Estimates for ideal, clean interfaces

We ran ML-r²SCAN+rVV10 on I4/mmm Gd2BiO2(103) on Fm-3m Th(100) and found that its work of separation per unit area is 2.12 J m-2.
We ran ML-r²SCAN+rVV10 on the orthorhombic ThSe2(101)/zinc-blende ZnTe(110) interface and found that its work of separation per unit area is 0.45 J m-2.
We ran ML-r²SCAN+rVV10 on the β-BaCu4S3(021)/cubic CuI(100) interface and found that its work of separation per unit area is 0.53 J m-2.
We ran ML-r²SCAN+rVV10 on the hexagonal Zr(0001)/cubic BaS(100) interface (remark: this method failed a lab check: work of separation) and found that its work of separation per unit area is 1.18 J m-2.
When P-43m Cu3NbS4(110) on P2/c Lu2WO6(001) is calculated with ML-r²SCAN+rVV10, the work of separation per unit area is 1.21 J m-2.
When the L21 Co2FeAl(111)/β-PbF2(111) interface is calculated with ML-r²SCAN+rVV10 (remark: this method failed a lab check: work of separation), the work of separation per unit area is 1.32 J m-2.
We ran ML-r²SCAN+rVV10 on the loellingite FeAs2(101)/trigonal BaZnO2(01-12) interface and found that its work of separation per unit area is 1.3 J m-2.
We ran ML-r²SCAN+rVV10 on F-43m TiNiSn(110) on I-42d AgInSe2(110) and found that its work of separation per unit area is 1.96 J m-2.